Estimates for ideal, clean interfaces

estimated r²SCAN+rVV10 gives Pmn21 Ag3AsS4(010) on P-3m1 CaI2(0001) a work of separation (WoS) of 0.21 J/m^2.